ML-r2SCAN with spin–orbit coupling predicts that monoclinic SrLiPSe$_{4}$ (space group C2/c, monoclinic) has a band gap E$_{g}$ including spin-orbit coupling (r2SCAN) of 1.46 eV.